Properties predicted by machine learning for possibly hypothetical materials (not calculations):

crystal, symmetry, functional, plasma frequency ω_p [eV]
Ag2AuZnGa, Fmmm, ML-r2SCAN, 7.27
Sr2Ag4Zn3Ga, P-4m2, ML-r2SCAN, 4.89
hexagonal AgCu6Sn, P-6m2, ML-r2SCAN, 6.66
tetragonal Ag3AuSc2, P4mm, ML-r2SCAN, 3.82
orthorhombic Al4FePu, Pmma, ML-r2SCAN, 1.52
Ca2FeIrC6, P21/c, ML-r2SCAN, 1.57
cubic BiBrCu6O8, Fm-3m, ML-r2SCAN, 1.11
cubic Bi3Dy4, I-43d, ML-r²SCAN+rVV10, 1.88
NbSe, P-6m2, ML-r2SCAN, 5.59
La6Au2HS, P21/c, ML-r²SCAN+rVV10, 1.71
monoclinic Au8CrNb2, C2/m, ML-r2SCAN, 3.18
tetragonal CGe2InRh2, I4/mmm, ML-r2SCAN, 4.39
tetragonal AcIn2Ir2, P4/nmm, ML-r²SCAN+rVV10, 3.69
ZrCu7In5, Imm2, ML-r2SCAN, 4.17
SrPtZn6, P4/mmm, ML-r2SCAN, 5.83
cubic AsLa6Mg23, Fm-3m, ML-r2SCAN, 1.93